Estimated by a model fitted to DFT

Within ML-predicted r2SCAN+rVV10, tetragonal ZrO2(001) on top of cubic Sc4C3(100) is found to have a work of separation (WoS) of 1.97 J/m^2.

tetragonal Ta2B(211) on top of cubic LaSe(100) was studied in ML-predicted r2SCAN+rVV10, where its work of separation (WoS) equals 2.2 J/m^2.

trigonal Ti2O(10-10) on top of hexagonal ZnS(0001)A [4H polytype] was studied in ML-predicted r2SCAN+rVV10 (remark: this method failed a lab check: work of separation), where its work of separation (WoS) equals 2.69 J/m^2.

Fm-3m Ir2P(110) on Fm-3m AgCl(110) was studied in ML-predicted r2SCAN+rVV10 (remark: this method failed a lab check: work of separation), where its work of separation (WoS) equals 1.56 J/m^2.

Within ML-predicted r2SCAN+rVV10, orthorhombic La3TaO7(001) on top of cubic La2Hf2O7(110) is found to have a work of separation (WoS) of 1.57 J/m^2.

Within ML-predicted r2SCAN+rVV10, Cmcm Nb2B3(010) on Pm-3m Ba3SnO(110) is found to have a work of separation (WoS) of 1.31 J/m^2.

Within ML-predicted r2SCAN+rVV10, trigonal CdAs2O6(10-12) on top of orthorhombic InBr(110) is found to have a work of separation (WoS) of 0.68 J/m^2.

γ′-Cu3Al(001) on top of monoclinic LaNbO4(110) was studied in ML-predicted r2SCAN+rVV10 (remark: this method failed a lab check: work of separation), where its work of separation (WoS) equals 1 J/m^2.

hexagonal YCuO2(11-22) on top of cubic NaBr(100) was studied in ML-predicted r2SCAN+rVV10, where its work of separation (WoS) equals 0.65 J/m^2.

a film of Mg(0001) on B-terminated aluminium diboride-type NbB2(0001) was studied in ML-predicted r2SCAN+rVV10 (remark: this method has passed no lab check, and failed one on pairs that react), where its interfacial cleavage energy equals 3.06 J/m^2.

Within ML-predicted r2SCAN+rVV10, F-43m ScAuSn(100) on R-3m CuAlO2(01-12) is found to have a work of separation (WoS) of 1.05 J/m^2.

Within ML-predicted r2SCAN+rVV10, cubic CdSe(100) on top of tetragonal Ba3TiS5(001) is found to have a work of separation (WoS) of 1.09 J/m^2.

Within ML-predicted r2SCAN+rVV10, orthorhombic CaAg(111) on top of orthorhombic Mo2C(111) is found to have a work of separation (WoS) of 2.44 J/m^2.

Fm-3m Co(111) on Fm-3m LaMg3(110) was studied in ML-predicted r2SCAN+rVV10, where its work of separation (WoS) equals 3 J/m^2.

rock-salt TbTe(100) on top of cubic CoSi(100) was studied in ML-predicted r2SCAN+rVV10, where its work of separation (WoS) equals 2 J/m^2.

Within ML-predicted r2SCAN+rVV10, cubic BaMoO3(110) on top of orthorhombic CoGe2(201) is found to have a work of separation (WoS) of 1.1 J/m^2.

Within ML-predicted r2SCAN+rVV10, Fm-3m Co2MnGe(110) on P4/mmm FeNi(100) is found to have a work of separation (WoS) of 4.43 J/m^2.

Within ML-predicted r2SCAN+rVV10, antifluorite Ir2P(110) on top of tetragonal MnF2(100) (remark: this method failed a lab check: work of separation) is found to have a work of separation (WoS) of 0.61 J/m^2.

Within ML-predicted r2SCAN+rVV10, tetragonal Ta5Si3(110) on top of orthorhombic NiGe(001) is found to have a work of separation (WoS) of 3.79 J/m^2.

Within ML-predicted r2SCAN+rVV10, cubic LaRu2(110) on top of cubic HfW2(100) is found to have a work of separation (WoS) of 4.78 J/m^2.

C40 NbGe2(0001) on top of tetragonal LaOCl(001) was studied in ML-predicted r2SCAN+rVV10 (remark: this method failed a lab check: work of separation), where its work of separation (WoS) equals 0.75 J/m^2.

Within ML-predicted r2SCAN+rVV10, rhombohedral ZnGeO3(0001) on top of cubic CuI(111)A is found to have a work of separation (WoS) of 0.6 J/m^2.

Within ML-predicted r2SCAN+rVV10, tetragonal ZrO2(001) on top of γ-Sr2GeSe4(010) is found to have a work of separation (WoS) of 0.72 J/m^2.

P6/mmm HfB2(11-20) on Fm-3m ScSe(100) was studied in ML-predicted r2SCAN+rVV10, where its work of separation (WoS) equals 2.35 J/m^2.